Approximate values: calculated results with some random noise added.

For substitutional titanium on the silicon site next to a silicon vacancy defect (TiSi–VSi) in 4H-SiC (remark: Ti_Si–v_Si(-4) may not be converged; Ti_Si–v_Si can rearrange into a lower defect; v_Si can rearrange into a lower defect), the approximate HSE06 pairing energy (Ti$_{\mathrm{Si}}$[−] + Vac$_{\mathrm{Si}}$[3−] ⇌ (Ti$_{\mathrm{Si}}$–Vac$_{\mathrm{Si}}$)[4−], energy cost of separating the pair) is about 0.85 eV.
For C on O's site next to Si on Hf's site in monoclinic HfO2 (P21/c), approximate HSE06 gives the pairing energy (neutral defects, energy cost of separating the pair) as about 2.3 eV.
With exchange and correlation described by approximate HSE06 + SOC, the conduction band offset ΔE$_c$ (positive if lower in the first layer) for Al0.0625Ga0.9375As0.5Sb0.5/In0.75Al0.25As0.4375P0.5625 on InP(001) is about 0.04 eV.
Note on Ni$_2$Si deposited on InP(110) (remark: this method failed a lab check: a barrier's change between two contacts on one III–V crystal; this method failed a lab check: a barrier's change between two nitrides or other such compounds on Si or Ge): Schottky barrier height for electrons with approximate r2SCAN with HSE06 band edges is about 0.6 eV.
Evaluating the energy barrier for migration within the (0 0 1) plane for interstitial potassium (K$_{\mathrm{i}}$) diffusion in rhombohedral YOF (q = +1) with approximate r2SCAN gives about 2.3 eV.
With the approximate r2SCAN+rVV10 with HSE06 band edges functional, the conduction band offset ΔE$_c$ (positive if lower in the bottom layer) for a HfSeS/WSe$_2$ heterobilayer works out to -1.21 eV.
In this work, the impurity energy at the interface relative to the Si interior for substitutional As on Ge or Si sites at the Si$_{0.5}$Ge$_{0.5}$/Si(110) interface (1.19×10¹⁴ atoms/cm²) (remark: the alloy is an ordered stand-in) at the approximate HSE06 level is 0.01 eV.
The predicted impurity energy at the interface relative to the Ge interior for Zn substituting for Ge or Si at the interface between Si$_{0.5}$Ge$_{0.5}$ and the Ge(001) substrate (1.55×10¹⁴ atoms/cm²) (remark: the alloy is an ordered stand-in), using approximate HSE06, is about 0.01 eV.
The approximate r2SCAN+rVV10 with HSE06 band edges valence band offset ΔE$_v$ (positive if lower in the substrate) for F-43m AlSb(110) on I-42d CuInTe2(110) is 0.2 eV.
[approximate r2SCAN] The energy barrier for migration within the (0 0 1) plane for interstitial platinum (Pt$_{\mathrm{i}}$) diffusion in wurtzite BeO (q = 0) is 0.87 eV.
The value we adopt for the approximate HSE06 pairing energy (neutral defects, energy cost of separating the pair) of a nitrogen antisite on the oxygen site next to an oxygen antisite on the nitrogen site (NO–ON) in sinoite (Si$_2$N$_2$O) is about 3.64 eV.
Property: valence band offset ΔE$_v$ (positive if lower in the second layer); system: the β-AlGaO$_3$/β-AlGa$_{0.5}$In$_{0.5}$O$_3$ interface grown on β-Ga$_2$O$_3$($\bar{2}$01) (remark: this method failed a lab check: barrier for holes); approximate dielectric-dependent hybrid + SOC value: -0.5 eV.
The ΔΦ$_{Bn}$ obtained with approximate HSE06 + SOC for the Sb impurity occupying Si site 7 in layer 2 of an amorphous Ti$_{0.50}$Si$_{0.50}$ contact to Si (2 Ti and 4 Si neighbors, wide sample 1) is -0.13 eV.
Density functional theory with approximate HSE06 puts the energy on the Ga site in the first atomic layer of GaAs relative to the main interface site for interfacial Sc occupying Al or Ga lattice sites in the Al$_{0.25}$Ga$_{0.75}$As/GaAs(001) heterostructure (1.56×10¹⁴ atoms/cm²) at 0.01 eV.
